orthorhombic Y3Rh2Pd3 (Pmmm, No. 47) / ML-r2SCAN / optical reflectivity R at 550 nm 52.0 %
orthorhombic Ba2MgZr (Cmcm, No. 63) / ML-r2SCAN / optical reflectivity R at 550 nm 56.6 %
cubic MgCu4Zn (F-43m, No. 216) / ML-r2SCAN / optical reflectivity R at 550 nm 69.8 %
tetragonal ZrPt9Sn2 (P4/mmm, No. 123) / ML-r2SCAN / optical reflectivity R at 550 nm 59.8 %
monoclinic V5B2Mo4 (C2/m, No. 12) / ML-r2SCAN / optical reflectivity R at 550 nm 58.0 %
monoclinic LaY6Al2 (C2/m, No. 12) / ML-r2SCAN / optical reflectivity R at 550 nm 54.7 %
Ca15In3Ni24Sn2Pd16 (Pc) / ML-r2SCAN / optical reflectivity R at 550 nm 55.1 %
tetragonal ZrCuAuSn2 (I-4m2, No. 119) / ML-r2SCAN / optical reflectivity R at 550 nm 54.7 %
Pd3MgSnSe2 (R-3m) / ML-r2SCAN / optical reflectivity R at 550 nm 44.0 %
monoclinic Sr2Ba2Au (C2/m, No. 12) / ML-r2SCAN / optical reflectivity R at 550 nm 60.8 %
orthorhombic Rb3CuNi2 (Cmmm, No. 65) / ML-r2SCAN / optical reflectivity R at 550 nm 42.9 %
hexagonal Ba3Ir (P63/mcm, No. 193) / ML-r2SCAN / optical reflectivity R at 550 nm 38.4 %
monoclinic Pt4Zn3Ga2 (C2/m, No. 12) / ML-r2SCAN / optical reflectivity R at 550 nm 54.2 %
cubic Hf2Ru6Pb (Fm-3m, No. 225) / ML-r2SCAN / optical reflectivity R at 550 nm 57.3 %
Ti4In3 (I4/mmm) / ML-r2SCAN / optical reflectivity R at 550 nm 53.0 %
tetragonal La2TaSc3Ge4 (P-4m2, No. 115) / ML-r2SCAN / optical reflectivity R at 550 nm 47.1 %